{"formula": "Cs2FeCl6", "sg": "I4/mmm, no. 139", "xc": "ML-DFT (r2SCAN)", "estimated band gap volume deformation potential [eV]": 0.86}
{"formula": "Al2RuO6", "sg": "Pnma, no. 62", "xc": "ML-DFT (r2SCAN)", "interband imaginary permittivity ε″ at 1.25 eV": 5.08}